Surrogate-model predictions

Formula, System, Functional, Result
wurtzite GaN, interstitial Mn atoms carrying total charge +3, estimated HSE06, migration enthalpy 1.37 eV
monoclinic HfO2, Ag on Hf's site next to W on Hf's site, ML-estimated HSE06, binding energy (positive if they attract) (Ag_Hf(0) + W_Hf(+2) → Ag_Hf–W_Hf(+2)) 0.29 eV